cubic Ga6Ca2B (No. 225) / ML-DFT-r2SCAN / electrical resistivity at 300 K: 23.8 micro-ohm cm